{"compound": "CsCu3S2", "space_group": "P-3m1", "system": "(0001) surface, from the bulk band edges", "method": "ML-HSE06 hybrid DFT", "CBM depth below vacuum [eV]": 0.77}
{"compound": "LiNbN2", "space_group": "R-3m", "system": "(10-17) surface, from the bulk band edges", "method": "ML-r2SCAN meta-GGA", "CBM depth below vacuum [eV]": 3.68}